Surrogate-model predictions (not first-principles results):

NiTe6S13 [P2/m], (110) surface, from the bulk band edges
functional: ML-r²SCAN
IP: 5.45 eV